Estimates only: a machine-learned model predicted what each named method would give, and no value below is a calculation or measurement. Some random noise has been added.

Density functional theory with ML-predicted r2SCAN puts the segregation energy (final minus initial energy as the dopant leaves the semiconductor interior for the best interface site) for one O atom in an interstitial position at the interface that Ge(111) forms with Ni2B (remark: an idealized interface) at 0.3 eV.
The predicted defect-defect binding energy for β-Ga2O3 with Sb occupying one O site sitting right next to the Bi_Ga substitutional defect (remark: all defects neutral), using ML-predicted HSE06, is 2.5 eV.
ML-predicted r2SCAN+rVV10 | Sn(100) deposited over C at an areal density of 5.3 nm^-2 on B-ended ZrB2(0001) (aluminium diboride structure) (remark: this method has passed no lab check, and failed one on pairs that react) | work of separation (relaxed separated slabs minus the joined interface, per unit area, with the impurity on its preferred side) | 1.6 J/m2
The binding energy (cost of moving the two defects far apart, all species neutral) that ML-predicted HSE06 assigns to one P atom in place of a host Se atom paired with Ba at a site normally held by W at nearest-neighbour distance in monolayer WSe2 is about 0.9 eV.
If ML-predicted HSE06 is used for the Hf_i defect next to the Na interstitial in CeO2 (Fm-3m), the resulting pairing energy (isolated neutral defects minus neutral pair, positive if bound) is about 1.0 eV.
If ML-predicted HSE06 is used for one Sr atom in place of a host B atom next to the Mn-on-B substitution in BN (P63/mmc), the resulting pair binding strength (energy by which the neutral pair lies below its separate neutral constituents) is about 1.4 eV.
ML-predicted HSE06 predicts the pair dissociation energy (energy needed to split the neutral pair into isolated neutral defects) for the first-neighbour pair formed by Br occupying one Ge site and Bi on the Ge sublattice in SiGe to be 1.0 eV.
If ML-predicted r2SCAN is used for P at a site normally held by Si at the Si(001) face beneath a layer of Ni3Sn4 (remark: an idealized interface), the resulting interface segregation energy is about -1.2 eV.
Density functional theory with ML-predicted r2SCAN puts the interfacial segregation energy (energy at the preferred interface site, taking the semiconductor interior as zero) for an interstitial S atom at the interface between amorphous Zr0.6Tm0.4O1.54N0.17 and Si(001) (remark: an idealized interface; a learned potential made the glass) at -2.1 eV.
